{"compound": "interface of Al0.5625Ga0.4375As0.3125P0.6875 with Si0.6875Ge0.3125 on AlAs(110)", "method": "ML-HSE06 + SOC", "remark": "this method failed a lab check", "VBO (first layer relative to the second layer) [eV]": -0.64}
{"compound": "interface of In0.9375Al0.0625As0.875Sb0.125 with In0.75Al0.25As0.5P0.5 on InP(001)", "method": "ML-HSE06 + SOC", "remark": "this method failed a lab check", "VBO (first layer relative to the second layer) [eV]": 0.61}
{"compound": "GaAs0.75P0.0625Sb0.1875/Al0.4375Ga0.5625As on GaP0.6875Sb0.3125(001)", "method": "ML-HSE06 + SOC", "remark": "this method failed a lab check", "VBO (first layer relative to the second layer) [eV]": 0.53}
{"compound": "interface of Cd0.4375Mg0.5625S0.5Se0.5 with Si on Ge(110)", "method": "ML-HSE06 + SOC", "remark": "this method failed a lab check", "VBO (first layer relative to the second layer) [eV]": -1.50}
{"compound": "In0.3125Al0.6875P/Al0.0625Ga0.9375As0.5625Sb0.4375 on GaAs(110)", "method": "ML-HSE06 + SOC", "remark": "this method failed a lab check", "VBO (first layer relative to the second layer) [eV]": -1.42}
{"compound": "interface of In0.9375Ga0.0625As0.6875P0.3125 with Zn0.125Mg0.875Se on InP(110)", "method": "ML-HSE06 + SOC", "remark": "this method failed a lab check", "VBO (first layer relative to the second layer) [eV]": 1.73}
{"compound": "interface of In0.75Ga0.25As with GaAs0.5Sb0.5 on GaSb(001)", "method": "ML-HSE06 + SOC", "remark": "this method failed a lab check", "VBO (first layer relative to the second layer) [eV]": -0.36}
{"compound": "interface of In0.1875Al0.6875Ga0.125N with In0.25Al0.3125Ga0.4375N on GaN(10−10)", "method": "ML-HSE06 + SOC", "remark": "this method failed a lab check", "VBO (first layer relative to the second layer) [eV]": -0.29}
{"compound": "interface of Hg0.1875Zn0.8125Se with In0.375Al0.25Ga0.375As on GaAs(001)", "method": "ML-HSE06 + SOC", "remark": "this method failed a lab check", "VBO (first layer relative to the second layer) [eV]": -0.63}
{"compound": "interface of In0.875Al0.125Sb with In0.875Al0.125As0.875Sb0.125 on InSb(110)", "method": "ML-HSE06 + SOC", "remark": "this method failed a lab check", "VBO (first layer relative to the second layer) [eV]": 0.13}
{"compound": "interface of Cd0.125Mg0.875S with Si0.15625Ge0.84375 on Zn0.25Cd0.75Se(001)", "method": "ML-HSE06 + SOC", "remark": "this method failed a lab check", "VBO (first layer relative to the second layer) [eV]": -2.29}
{"compound": "In0.75Al0.25P/In0.625Al0.375As0.25P0.75 on InP(001)", "method": "ML-HSE06 + SOC", "remark": "this method failed a lab check", "VBO (first layer relative to the second layer) [eV]": -0.07}
{"compound": "interface of In0.1875Al0.125Ga0.6875As with GaAs0.375Sb0.625 on InP(001)", "method": "ML-HSE06 + SOC", "remark": "this method failed a lab check", "VBO (first layer relative to the second layer) [eV]": -0.47}
{"compound": "Al0.1875Ga0.8125As0.75P0.25/GaP on In0.375Al0.625As(001)", "method": "ML-HSE06 + SOC", "remark": "this method failed a lab check", "VBO (first layer relative to the second layer) [eV]": 0.06}
{"compound": "In0.75Al0.25P/GaAs0.75Sb0.25 on Si0.6875Ge0.3125(001)", "method": "ML-HSE06 + SOC", "remark": "this method failed a lab check", "VBO (first layer relative to the second layer) [eV]": -0.88}
{"compound": "Al0.875Ga0.125As/In0.375Ga0.625As on InP(001)", "method": "ML-HSE06 + SOC", "remark": "this method failed a lab check", "VBO (first layer relative to the second layer) [eV]": -0.37}
{"compound": "In0.125Ga0.875As/InAs0.125P0.875 on In0.175Ga0.825As(001)", "method": "ML-HSE06 + SOC", "remark": "this method failed a lab check", "VBO (first layer relative to the second layer) [eV]": 0.26}
{"compound": "interface of In0.5Ga0.5As with GaAs0.125P0.875 on In0.3125Ga0.6875P(110)", "method": "ML-HSE06 + SOC", "remark": "this method failed a lab check", "VBO (first layer relative to the second layer) [eV]": 0.68}
{"compound": "interface of In0.1875Al0.8125As0.5625Sb0.4375 with Hg0.1875Zn0.0625Cd0.3125Mg0.4375S0.75Se0.25 on In0.625Al0.375As(001)", "method": "ML-HSE06 + SOC", "remark": "this method failed a lab check", "VBO (first layer relative to the second layer) [eV]": 1.43}
{"compound": "interface of Al0.0625Ga0.9375Sb with InAs on GaSb(110)", "method": "ML-HSE06 + SOC", "remark": "this method failed a lab check", "VBO (first layer relative to the second layer) [eV]": 0.58}
{"compound": "interface of Si0.46875Ge0.53125 with Si0.9375Ge0.0625 on Si0.375Ge0.625(001)", "method": "ML-HSE06 + SOC", "remark": "this method failed a lab check", "VBO (first layer relative to the second layer) [eV]": 0.23}
{"compound": "interface of AlAs0.875P0.125 with Al0.1875Ga0.8125P on GaAs(001)", "method": "ML-HSE06 + SOC", "remark": "this method failed a lab check", "VBO (first layer relative to the second layer) [eV]": -0.23}
{"compound": "In0.25Al0.0625Ga0.6875As/Hg0.125Zn0.4375Cd0.0625Mg0.375Se on GaP(001)", "method": "ML-HSE06 + SOC", "remark": "this method failed a lab check", "VBO (first layer relative to the second layer) [eV]": 1.07}
{"compound": "interface of GaAs0.625P0.375 with In0.5Al0.4375Ga0.0625As0.875Sb0.125 on AlAs(001)", "method": "ML-HSE06 + SOC", "remark": "this method failed a lab check", "VBO (first layer relative to the second layer) [eV]": -0.25}
{"compound": "In0.5Al0.3125Ga0.1875P/Zn0.1875Cd0.8125S on GaAs(001)", "method": "ML-HSE06 + SOC", "remark": "this method failed a lab check", "VBO (first layer relative to the second layer) [eV]": 0.79}
{"compound": "Hg0.625Mg0.375S0.8125Se0.1875/In0.75Al0.25P on InP(001)", "method": "ML-HSE06 + SOC", "remark": "this method failed a lab check", "VBO (first layer relative to the second layer) [eV]": -0.47}
{"compound": "Al0.75Ga0.25As/In0.3125Ga0.6875P0.875Sb0.125 on GaAs0.4375P0.5625(001)", "method": "ML-HSE06 + SOC", "remark": "this method failed a lab check", "VBO (first layer relative to the second layer) [eV]": -0.32}
{"compound": "interface of In0.1875Al0.8125N with Al0.5Ga0.5N on ZnO(0001)", "method": "ML-HSE06 + SOC", "remark": "this method failed a lab check", "VBO (first layer relative to the second layer) [eV]": -0.10}
{"compound": "interface of In0.3125Ga0.6875As0.375Sb0.625 with AlAs0.4375Sb0.5625 on GaSb(001)", "method": "ML-HSE06 + SOC", "remark": "this method failed a lab check", "VBO (first layer relative to the second layer) [eV]": 0.43}
{"compound": "interface of In0.875Al0.125As0.375P0.625 with In0.875Ga0.125As0.625P0.375 on InP(001)", "method": "ML-HSE06 + SOC", "remark": "this method failed a lab check", "VBO (first layer relative to the second layer) [eV]": -0.21}
{"compound": "interface of MgS0.25Se0.6875Te0.0625 with CdS0.625Se0.375 on InP(001)", "method": "ML-HSE06 + SOC", "remark": "this method failed a lab check", "VBO (first layer relative to the second layer) [eV]": -0.24}
{"compound": "interface of In0.3125Ga0.6875As0.25P0.75 with GaAs0.125P0.875 on GaAs(001)", "method": "ML-HSE06 + SOC", "remark": "this method failed a lab check", "VBO (first layer relative to the second layer) [eV]": -0.06}